Machine-learning estimates for materials that may not exist

ML-r2SCAN+U+rVV10 run on TiMgTeO₆ (space group R3̄m) finished: Pugh's ductility index (B/G) = 1.87
ML-DFT (r2SCAN) run on Sc₃Y₂ (space group Immm) finished: net spin moment = 0.002 μB per atom
ML-DFT (r2SCAN) run on BaIr3Ga2 (space group P6/mmm) finished: net spin moment = 0.001 μB per atom
ML-hybrid DFT (HSE06) run on Ag₆FeS₄O₁₆ (space group P2₁/c) finished: estimated smallest valence-to-conduction band separation at the same k-point = 2.95 eV
ML-DFT (r2SCAN) run on TaTiCN (space group P4/mmm) finished: volumetric mass density = 10.2 g cm⁻³
ML-hybrid DFT (HSE06) run on AlHg₂AgS₄ (space group I4̄2m), strontium substituting for silver (Sr_Ag) (remark: further charges may be stable) finished: (+1/0) charge transition level below the CBM = 0.01 eV
ML-DFT (r2SCAN) run on Ni₂Zn₁₁GeO₁₅ (space group R3m) finished: magnetic transition temperature from mean-field theory (MFT) = 79 K
ML-DFT (r2SCAN) run on Al₂NbEu₂O (space group I4/mmm) finished: volume per atom = 20.8 Å^3/atom
ML-r2SCAN+rVV10 run on LaCaAsS (space group R3m) finished: width of the largest phonon bandgap = 0 cm⁻¹
ML-DFT (r2SCAN) run on Ti2InSn3 (space group Cmmm) finished: ε″ (interband, 1.25 eV) = 32.6
ML-r2SCAN+rVV10 with HSE06 band edges run on zirconium nitride (100)/molybdenum diselenide (0001) interface (remark: this method failed a lab check) finished: p-type Schottky barrier height = 0.98 eV
ML-DFT (r2SCAN) run on PtInPd₁₄ (space group P4/mmm) finished: g(E_F) = 1.27 per eV per atom
ML-HSE06+D3 run on HgAg₂GeTeS₃ (space group P2₁/c) finished: estimated band gap including spin-orbit coupling = 1.08 eV
ML-DFT (r2SCAN) run on Zn₆Ru₂Ge (space group C2/m) finished: ε″ (interband, 1.5 eV) = 20.6
ML-r2SCAN+rVV10 run on BiSrNaSe₃ (space group P2₁/m) finished: volume per atom = 28.6 Å^3/atom
ML-r2SCAN+rVV10 run on AlLa₃GeSe₇ (space group P1), at 300 K finished: phonon frequency below which 50% of the heat is carried = 29.1 cm⁻¹